# Machine-learning estimates (not first-principles results)

Calculations on the (001) surface of Au3InSb2 (I4/mmm) with ML-r2SCAN yield a work function Φ of 4.5 eV.
Calculations on a (011)-oriented surface of orthorhombic Pd₆Au₅Ge (Immm) with ML-r2SCAN yield a work function Φ of 4.9 eV.